Estimated by a model fitted to DFT

{"formula": "P6222 NbGe2(0001) on P-3m1 Li2CeP2(0001)", "xc": "ML-estimated r²SCAN+rVV10", "remark": "this method failed a lab check: work of separation", "ideal work of separation (W_sep) [J/m^2]": 1.13}
{"formula": "cubic Ir (100)/tetragonal CuAl2 (110)", "xc": "ML-estimated r²SCAN+rVV10", "ideal work of separation (W_sep) [J/m^2]": 5.73}
{"formula": "P4/nmm BaHI(001) on I41/a SrMoO4(001)", "xc": "ML-estimated r²SCAN+rVV10", "ideal work of separation (W_sep) [J/m^2]": 0.24}
{"formula": "In (101) on top of LiAlO2 (100)", "xc": "ML-estimated r²SCAN+rVV10", "remark": "this method failed a lab check: a work of adhesion's change between two substrates", "separation work [J/m^2]": 0.36}
{"formula": "Pm-3m NbIr3(100) on Fd-3m LaNi2(100)", "xc": "ML-estimated r²SCAN+rVV10", "ideal work of separation (W_sep) [J/m^2]": 4.13}
{"formula": "I4/mmm TiGa3(101) on I4/m Nb5Te4(110)", "xc": "ML-estimated r²SCAN+rVV10", "ideal work of separation (W_sep) [J/m^2]": 1.4}
{"formula": "CaCu5-type ThIr5 (11-21)/413 MAX phase AlTi4N3 (0001)", "xc": "ML-estimated r²SCAN+rVV10", "ideal work of separation (W_sep) [J/m^2]": 5.64}
{"formula": "cubic BaNbO3 (100)/cubic NaCl (110)", "xc": "ML-estimated r²SCAN+rVV10", "remark": "this method failed a lab check: work of separation", "ideal work of separation (W_sep) [J/m^2]": 0.93}
{"formula": "cubic Li2Te (110)/high-temperature hexagonal BaAl2O4 (0001)", "xc": "ML-estimated r²SCAN+rVV10", "ideal work of separation (W_sep) [J/m^2]": 1.11}
{"formula": "Al (001) on top of Si-terminated CoSi (111)", "xc": "ML-estimated r²SCAN+rVV10", "remark": "this method has passed no lab check, and failed one on pairs that react", "separation work [J/m^2]": 3.08}
{"formula": "tetragonal RbN3 (112)/cubic GeTe (100)", "xc": "ML-estimated r²SCAN+rVV10", "ideal work of separation (W_sep) [J/m^2]": 0.26}
{"formula": "tetragonal Hf2Ge (101)/hexagonal Ti2InN (0001)", "xc": "ML-estimated r²SCAN+rVV10", "ideal work of separation (W_sep) [J/m^2]": 3.71}
{"formula": "rhombohedral SbI3 (0001)/cubic PbF2 (111)", "xc": "ML-estimated r²SCAN+rVV10", "ideal work of separation (W_sep) [J/m^2]": 0.29}
{"formula": "Pb (001) on top of Ta2B (101)", "xc": "ML-estimated r²SCAN+rVV10", "remark": "this method has passed no lab check, and failed one on pairs that react", "separation work [J/m^2]": 2.22}
{"formula": "cubic LaH2 (111)/delafossite PtCoO2 (01-12)", "xc": "ML-estimated r²SCAN+rVV10", "ideal work of separation (W_sep) [J/m^2]": 2.73}
{"formula": "P6222 NbGe2(10-10) on Cmcm Sr2Ta2O7(010)", "xc": "ML-estimated r²SCAN+rVV10", "remark": "this method failed a lab check: work of separation", "ideal work of separation (W_sep) [J/m^2]": 1.08}
{"formula": "Mg(0001) on PbO(001) (litharge structure)", "xc": "ML-estimated r²SCAN+rVV10", "remark": "this method failed a lab check: a work of adhesion's change between two substrates", "separation work [J/m^2]": 0.32}
{"formula": "cubic ScNiSb (110)/hexagonal BaAgP (10-10)", "xc": "ML-estimated r²SCAN+rVV10", "ideal work of separation (W_sep) [J/m^2]": 1.18}
{"formula": "orthorhombic PtGe2 (110)/monoclinic As2Se3 (010)", "xc": "ML-estimated r²SCAN+rVV10", "remark": "this method failed a lab check: work of separation", "ideal work of separation (W_sep) [J/m^2]": 0.38}
{"formula": "cubic YH2 (111)/orthorhombic PdSi (111)", "xc": "ML-estimated r²SCAN+rVV10", "ideal work of separation (W_sep) [J/m^2]": 1.96}
{"formula": "tetragonal Pd4Se (100)/orthorhombic LaYO3 (110)", "xc": "ML-estimated r²SCAN+rVV10", "remark": "this method failed a lab check: work of separation", "ideal work of separation (W_sep) [J/m^2]": 1.46}
{"formula": "Pt(001) on NaTaO3(001) (orthorhombic perovskite structure)", "xc": "ML-estimated r²SCAN+rVV10", "remark": "this method failed a lab check: a work of adhesion's change between two substrates", "separation work [J/m^2]": 1.14}
{"formula": "orthorhombic GdAlO3 (001)/cubic Y2O3 (110)", "xc": "ML-estimated r²SCAN+rVV10", "ideal work of separation (W_sep) [J/m^2]": 2.04}
{"formula": "orthorhombic FeB (210)/body-centered cubic Na (100)", "xc": "ML-estimated r²SCAN+rVV10", "ideal work of separation (W_sep) [J/m^2]": 1.23}
{"formula": "CrB-type TaB (010)/monoclinic HfO2 (10-1)", "xc": "ML-estimated r²SCAN+rVV10", "remark": "this method failed a lab check: work of separation", "ideal work of separation (W_sep) [J/m^2]": 2.89}
{"formula": "face-centered cubic Al (111)/NaCl-type KI (100)", "xc": "ML-estimated r²SCAN+rVV10", "remark": "this method failed a lab check: work of separation", "ideal work of separation (W_sep) [J/m^2]": 0.27}
{"formula": "P63/mmc Cr2AlC(10-10) on I41/amd Sn(100)", "xc": "ML-estimated r²SCAN+rVV10", "ideal work of separation (W_sep) [J/m^2]": 1.49}
{"formula": "P21/c TlAsS2(001) on Fm-3m GeTe(100)", "xc": "ML-estimated r²SCAN+rVV10", "ideal work of separation (W_sep) [J/m^2]": 0.33}
{"formula": "hexagonal TiB2 (10-11)/orthorhombic AlTaO4 (001)", "xc": "ML-estimated r²SCAN+rVV10", "remark": "this method failed a lab check: work of separation", "ideal work of separation (W_sep) [J/m^2]": 1.63}
{"formula": "R-3c LaCuO3(01-12) on I4/mmm In(001)", "xc": "ML-estimated r²SCAN+rVV10", "ideal work of separation (W_sep) [J/m^2]": 3.32}
{"formula": "Pd (001) on top of VSi-terminated V3Si (001)", "xc": "ML-estimated r²SCAN+rVV10", "remark": "this method has passed no lab check, and failed one on pairs that react", "separation work [J/m^2]": 4.64}
{"formula": "Im-3m Na(110) on Fm-3m YB12(100)", "xc": "ML-estimated r²SCAN+rVV10", "ideal work of separation (W_sep) [J/m^2]": 1.37}